Calculated results with some random noise added

According to approximate HSE06, a nearest-neighbor Lu(Hf)–Liᵢ pair in monoclinic hafnium oxide (space group P2₁/c) (remark: some electrons of Lu_Hf–Li_i(-1) may be the host's own) has a (1-/0) thermodynamic transition level above the valence band edge of 5.59 eV. At the approximate HSE06 level, a nearest-neighbor C(O)–Ti(Al) pair in α-alumina shows a pair binding energy for C(O)²⁺ + Ti(Al)¹⁺ ⇌ (C(O)–Ti(Al))³⁺ (isolated defects minus complex) of 0.03 eV.